Surrogate-model predictions

face-centered cubic Au(100) with a cubic HfN(100) overlayer was studied in surrogate r2SCAN+rVV10, where its ideal work of separation (W_sep) equals 2.49 J/m².